Estimated by a model fitted to DFT

When iron interstitial migration in rutile TiO2 (neutral) is calculated with ML-DFT-r2SCAN, the migration barrier is 0.58 eV.

When the Cu_i-Bi_Si associate in Si is calculated with ML-predicted DFT-HSE06, the binding energy for (Bi_Si-Cu_i)^2+ formed from Bi_Si^+ + Cu_i^+ (> 0 is attractive) is -0.39 eV.

We ran estimated DFT-HSE06 on the S_O-P_Si associate in α-quartz SiO2 and found that its binding energy for (P_Si-S_O)^- formed from P_Si^- + S_O^0 (> 0 is attractive) is 1.2 eV.

When the H_i-Cu_i associate in tetragonal GeO2 is calculated with estimated DFT-HSE06, the binding energy for Fermi energy at the valence band edge (> 0 is attractive) is -0.71 eV.

When B on C's site next to interstitial Cu in 4H-SiC (P63mc) is calculated with ML-DFT-HSE06, the binding energy for Fermi energy at the valence band edge (> 0 is attractive) is 0.76 eV.

We ran estimated DFT-HSE06 on the calcium–vacancy pair moving on the cadmium sublattice in CdTe (-2 charge state) and found that its migration barrier is 1.26 eV.

When Mo on Al's site next to Sc on Al's site in alpha-Al2O3 (R-3c) is calculated with surrogate DFT-HSE06, the binding energy for neutral pair from neutral constituents (> 0 is attractive) is 0.23 eV.

When sulfur interstitial migration in AlAs (-2 charge state) is calculated with ML-predicted DFT-HSE06, the migration barrier is 1.29 eV.

When the Na_i-Zr_Sn associate in rutile SnO2 is calculated with ML-estimated DFT-HSE06, the binding energy for neutral pair from neutral constituents (> 0 is attractive) is 0.13 eV.

When the potassium–vacancy pair moving on the titanium sublattice in rock salt TiC is calculated with ML-DFT-r2SCAN, the migration barrier is 4.74 eV.

We ran ML-DFT-r2SCAN on iodine interstitial migration in GaN (+1 charge state) and found that its migration barrier is 1.13 eV.

When the C_Zn-C_O associate in ZnO is calculated with estimated DFT-HSE06, the binding energy for (C_O-C_Zn)^2+ formed from C_O^0 + C_Zn^2+ (> 0 is attractive) is 1.89 eV.